ML-r2SCAN meta-GGA gives LiBF4 [Cmcm] a mass density of 2.40 g/cm³.
ML-r2SCAN+U gives RbVF4 [No. 14] (absolute temperature 300 K) a phonon thermal conductivity (κph) of 1.22 W m-1 K-1.
ML-r2SCAN meta-GGA predicts that Gd3PtO7 [Cmcm] has a second-order elastic constant C44 of 68.4 GPa.
ML-r2SCAN meta-GGA gives Ba4V5ZnInBi7 [No. 193] an ε2^inter(5 eV) of 8.6.